cubic ScNiSb(100) deposited on ilmenite-type CaSnO3(0001)
functional: ML-r2SCAN+rVV10 with HSE06 band edges
valence-band offset (ScNiSb minus CaSnO3): 4.54 eV

C3H5NO2SZn (P212121)
functional: ML-r2SCAN+rVV10
average electron effective mass: 3.1 m_0

C8H7N3OS (P21/c)
functional: ML-HSE06 hybrid DFT
predicted band gap: 3.48 eV

film of WC-type MoP(10-10) on cubic CeO2(111)
functional: ML-r2SCAN+rVV10 with HSE06 band edges
remark: this method failed a lab check
electron Schottky barrier: 0.69 eV